Estimates from a network trained on simulations for materials that may not exist (not simulated directly):

ML-HSE06 with spin–orbit coupling gives the In$_{0.4375}$Ga$_{0.5625}$As$_{0.5625}$P$_{0.4375}$/Al$_{0.4375}$Ga$_{0.5625}$As heterojunction (substrate: GaAs(001)) a predicted second layer's gap of 1.9 eV. ML-r²SCAN+rVV10 predicts that C$_8$H$_{16}$Cl$_2$O$_4$Y [P$\bar{1}$] has a volume of 9.7 Å³ per atom. ML-r²SCAN+rVV10 gives a NaCl-type InTe (110)/cubic BaZrO$_3$ (100) junction, fit 2 an interface dipole of 1.2 eV. ML-DFT (r2SCAN) predicts that Cd$_6$Se$_5$S [C2/m] (at 300 K) has a four phonon percent of heat carrying phonons scattering of 20.